{"compound": "CaRuIrP2", "space_group": "I-4m2, no. 119", "method": "ML-r2SCAN", "interband contribution to ε_2 at 0.75 eV": 15.4}
{"compound": "Co5V", "space_group": "P-3m1, no. 164", "method": "ML-r2SCAN", "interband contribution to ε_2 at 0.75 eV": 59}
{"compound": "MgIn24Si3Ag3Sn", "space_group": "Pmc2_1, no. 26", "method": "ML-r2SCAN", "interband contribution to ε_2 at 0.75 eV": 125}
{"compound": "Pt3Bi2", "space_group": "P6_3/mmc, no. 194", "method": "ML-r2SCAN", "interband contribution to ε_2 at 0.75 eV": 61}
{"compound": "Mo5B2As", "space_group": "I4/mcm, no. 140", "method": "ML-r2SCAN", "interband contribution to ε_2 at 0.75 eV": 84}
{"compound": "Y2Al", "space_group": "I4/mcm, no. 140", "method": "ML-r2SCAN", "interband contribution to ε_2 at 0.75 eV": 46.1}
{"compound": "AgIn3Ga4", "space_group": "C2/m", "method": "ML-r2SCAN", "interband contribution to ε_2 at 0.75 eV": 108}
{"compound": "UBi", "space_group": "Fm-3m, no. 225", "method": "ML-r²SCAN+rVV10", "interband contribution to ε_2 at 0.75 eV": 17.8}
{"compound": "AgPtCu", "space_group": "Pnma, no. 62", "method": "ML-r2SCAN", "interband contribution to ε_2 at 0.75 eV": 41.2}
{"compound": "Rh2Pt3", "space_group": "P4/nmm, no. 129", "method": "ML-r2SCAN", "interband contribution to ε_2 at 0.75 eV": 100}
{"compound": "Pd9BiFe2", "space_group": "P4/mmm, no. 123", "method": "ML-r2SCAN", "interband contribution to ε_2 at 0.75 eV": 63}
{"compound": "AlCo2Rh", "space_group": "I-4m2", "method": "ML-r2SCAN", "interband contribution to ε_2 at 0.75 eV": 30.0}